Task: estimate the ML-r²SCAN and r²SCAN+rVV10 result for Ag2S2O5 [P21/c].
Answer: ε_ion 3.99

Q: What does ML-r2SCAN give for Cr1 In1 S6 Sc2 [C2/c]?
A: The vibrational free energy at 200 K is 22.8 meV/atom.

Q: What does ML-r2SCAN give for As2 Rh5 Si1 Zn2 [P4/mbm]?
A: The cohesive energy is 4.55 eV per atom.

Q: What does ML-r2SCAN give for As1 Rh2 Si1 [Pmc2_1]?
A: The volume-specific absorption cross-section σ_abs/V of a small sphere in H₂O (700–1350 nm) is 3.63 μm²/μm³.

Task: estimate the ML-r²SCAN+rVV10 result for Pnma ThS2(001) grown on F-43m GaAs(100), lattice match 2.
Answer: shortest nearest-neighbor distance across the interface 2.37 Å

Q: What does ML-r2SCAN give for MnZr2O6 [P-31m]?
A: The hydrostatic pressure coefficient of the energy gap is 25 meV/GPa.

Q: What does ML-r2SCAN give for Nb5Ga2As [I4/mcm]?
A: The ωp,max is 2.78 eV.

Task: estimate the ML-r2SCAN result for Cu2 Ge1 O4 [Fddd].
Answer: vibrational free energy at 50 K 68.0 meV/atom

Task: estimate the ML-r2SCAN result for N2 Sr1 Th1 [R-3m].
Answer: vibrational free energy at 100 K 39.2 meV/atom

Q: What does ML-r2SCAN give for Al1 Co1 Ge2 La1 [I-4m2] (remark: probably metallic, and in good metals electrons carry most of the heat)?
A: The κ_min is 0.88 W/(m K).

Q: What does ML-r2SCAN give for AlCu4Ir7Pt8 [P4/mbm]?
A: The T_lum (film thickness 10 nm) is 14.4 %.

Task: estimate the ML-r²SCAN+U result for Hf1 O26 Ti2 V10 [P2_1].
Answer: magnetization 0.230 T

Task: estimate the ML-r²SCAN+rVV10 result for Ag2 Ge1 In1 Se4 [I-4].
Answer: ωp,max 1.86 eV

Task: estimate the ML-r2SCAN result for Sb2 Sc1 U2 [C2/m].
Answer: volume-specific absorption cross-section σ_abs/V of a small sphere in H₂O (700–1350 nm) 5.30 μm²/μm³

Q: What does ML-r2SCAN give for a neutral iridium vacancy defect (VIr) in Cr1 Ir4 [I4/m] (Ir-rich chemical potentials)?
A: The change in total magnetic moment is 0.26 μB.

Q: What does ML-r²SCAN+rVV10 give for C2/m NbAs2(20-1) grown on C2/m CuAl(001), lattice match 4?
A: The shortest nearest-neighbor distance across the interface is 2.32 Å.

Task: estimate the ML-r²SCAN+rVV10 result for Hg1 I6 In2 Pa1 [R3].
Answer: electron effective mass along [001] 16.2 m_0

Q: What does ML-r²SCAN+rVV10 shifted to the HSE06 gap give for Cs4K3TlSeO3 [C2/m]?
A: The direct-transition absorption onset at α = 1 × 10⁴ cm⁻¹ is 2.35 eV.

Task: estimate the ML-r2SCAN result for Be2 Br1 N1 [Pna2_1].
Answer: IR intensity of the most intense mode 829 km/mol

Task: estimate the ML-r2SCAN result for Cl1 Er1 O4 W1 [P-1].
Answer: dimensionless Fröhlich coupling strength for electrons 4.0

Q: What does ML-r²SCAN+rVV10 give for As1 La6 S3 Sb2 [C2/m]?
A: The ρ × λ (worst axis) is 31.6 ×10⁻¹⁶ Ω m².

Task: estimate the ML-r2SCAN result for Ag1 F4 Rh1 [I4/mcm].
Answer: hole effective mass in the ab plane 7.8 m_0

Task: estimate the ML-r2SCAN result for Ag3 B3 Eu2 O9 [Amm2].
Answer: estimated direct band gap 0.18 eV

Q: What does ML-r2SCAN give for Rh2 S6 Sn1 Zn1 [R3] (evaluated at temperature T = 300 K)?
A: The anharmonic phonon linewidth as a percentage of phonon frequency (weighted by heat capacity) is 1.23.